Estimates, from a fitted model

# ML-estimated band gap [electronvolts]; ML-estimated Debye temperature Θ_D [kelvin]; ML-estimated melting point T_m [K]
Cu<sub>0.1</sub>In<sub>1.9</sub>Bi<sub>3</sub>S<sub>7</sub>I, 1.47, 190, 1069
Cs<sub>1.6</sub>K<sub>0.4</sub>NaLuCl<sub>6</sub>, 7.06, 190, 1045
Ga<sub>9</sub>Hg<sub>3</sub>SbTe<sub>15</sub>, 1.18, 180, 957
Ca<sub>2</sub>Dy<sub>4</sub>MnS<sub>10</sub>, 1.92, 300, 1688
BaYGe<sub>4</sub>N<sub>7</sub>, 3.46, 500, 1896
Pb2Ti0.95Sn0.05O4, 3.11, 230, 1159
Mg<sub>9</sub>B<sub>2</sub>C<sub>4</sub>Cl<sub>8</sub>, 3.18, 390, 1186
Cd<sub>0.84</sub>OZn<sub>0.16</sub>, 2.53, 350, 1510